Calculated results with some random noise added

1. corundum (Al$_{2}$O$_{3}$), (V$_{O}$–F$_{O}$) defect complex: approximate HSE06 E$_{bind}$ (neutral pair from neutral constituents, positive = bound) 1.11 eV
2. c-Si, (Cu$_{i}$–Ga$_{Si}$) defect complex: approximate HSE06 E$_{bind}$ (n-type limit, E$_{F}$ = E$_{c}$, positive = bound) 0.41 eV
3. HfO2 [Pca21], La on Hf's site next to Sr on Hf's site: approximate HSE06 (remark: the host may rearrange around La_Hf–Sr_Hf(0); the host may rearrange around La_Hf(+2); the host may rearrange around Sr_Hf(+2)) E$_{bind}$ (Fermi level at the host's own trapped hole's level, positive = bound) -0.58 eV
4. quartz (SiO$_{2}$) [P3$_{2}$21, #154], (H$_{i}$–As$_{Si}$) defect complex: approximate HSE06 E$_{bind}$ (E$_{F}$ = E$_{v}$ + E$_{g}$/2, positive = bound) 2.56 eV